About these data: all values are estimated by a machine-learned model of the named method and are neither calculated nor measured. Some random noise has been added.

Going by ML-estimated r2SCAN, the segregation energy (minimum dopant energy over interface sites minus its energy within the semiconductor) for the F_i defect at the buried interface of Zr5Ge3 (Mn5Si3 type)-covered Si(111) (remark: an idealized interface) should be -2.18 eV.
Our ML-estimated r2SCAN estimate of the interfacial segregation energy for ZrVSi (relaxed from COD 9008332) on Si(110) with the B_i defect at the interface (remark: an idealized interface) is -3.4 eV.
In the case of Na at an interstitial site at the junction of amorphous Ba0.8La0.2O1.1 and Si(100) (remark: an idealized interface; a learned potential made the glass), the segregation energy per atom (most stable interface position minus a position inside the semiconductor) from ML-estimated r2SCAN is -2.7 eV.
The ML-estimated HSE06 data give the binding energy (positive if they attract) (between neutral defects) for the S(i)–F(O) center in rhombohedral LaAlO3 (R-3c, #167) as 3.6 eV.
Within the ML-estimated HSE06 approximation, the binding energy (positive if they attract) (between neutral defects) for the Hf_Ge-H_i complex in rutile GeO2 takes the value 0.8 eV.
In this work, the segregation energy (negative when the best interface site is more stable than a site inside the semiconductor) for one Cl atom in an interstitial position located at the Ge(110)/Er3Si5 boundary (remark: an idealized interface) at the ML-estimated r2SCAN level is -5.44 eV.
The table lists the ML-estimated HSE06 E_b (positive if bound) for neutral defects for the Cl_i-La_Si complex in zinc-blende SiC as 1.8 eV.
Checked the ML-estimated HSE06 pair binding energy (neutral pair from neutral constituents, positive means attraction) for a F interstitial defect paired with a W interstitial defect in diamond-cubic germanium and got about 0.5 eV.
Question: For a substitutional aluminum dopant adjacent to a substitutional titanium dopant in cubic diamond (carbon), what is the binding energy (positive if they attract) (between neutral defects) in ML-estimated HSE06? Answer: 1.9 eV.
ML-estimated HSE06 predicts the association energy (neutral defects, positive means attraction) for a defect pair of a substitutional Nb impurity at the Cu site and a substitutional La impurity at the Cu site in Cu2O (Pn-3m) to be about 1.2 eV.
Density functional theory with ML-estimated r2SCAN puts the work of separation after relaxation for a layer of In(101) on a substrate of SiC(11-20) (4H type) with 12.1 atoms of Al per square nanometre sandwiched between them (remark: not checked against measurements) at about 1.0 J m-2.
Modelling interstitial vanadium at the buried interface of MoAl5 (relaxed from COD 1522874)-covered Si(111) (remark: an idealized interface) with ML-estimated r2SCAN, one finds that the dopant segregation energy (positive if the dopant prefers the semiconductor interior to every interface site) is -2.1 eV.
According to ML-estimated HSE06, the total binding energy (energy released on assembling the neutral cluster from isolated neutral defects) for a complex of one vacancy and two N and one Al on adjoining lattice sites in α-Ge equals 4.0 eV.
Applied to the W(110)/β-YF3-type YF3(001) stack with 13.8 atoms of F per square nanometre between the layers (remark: not checked against measurements), ML-estimated r2SCAN gives the relaxed work of separation as 0.3 J m-2.
Going by ML-estimated r2SCAN, the segregation energy for In on Si(111) with one Ti atom in an interstitial position at the interface (remark: an idealized interface) should be about -0.26 eV.
